According to ML-r2SCAN+rVV10, monolayer SnSe on Zr(0001) has a unrelaxed work of separation of 4.2 J/m². At the ML-r2SCAN level, a Mg3Ti gate electrode on a-ZrO2, with 4.5 interfacial O atoms per nm² (remark: a learned potential made the glass) shows a unrelaxed work of separation of 3.3 J/m². According to ML-r2SCAN+rVV10 with HSE06 band edges, the Cu (111)–orthorhombic perovskite-structured CaTiO3 (100) interface has an electron barrier of 0.2 eV. According to ML-r2SCAN, an AlSn gate electrode on a-ZrO2 (remark: a learned potential made the glass; this method failed a lab check) has an effective work function of 3.7 eV. According to ML-r2SCAN+rVV10, Th3Bi3Sb2As (#139) has a bulk modulus of 80 GPa. At the ML-r2SCAN+rVV10 level, LiPm5Te8 (#216) (remark: without LO-TO splitting) shows a highest zone-center phonon of 206 cm-1. At the ML-r2SCAN+rVV10 level, K5Rb9Na10Se15 (#44) shows a shear modulus of 12 GPa. According to ML-r2SCAN, B2Ir6O13 (#12) has a plasma frequency of 1.8 eV.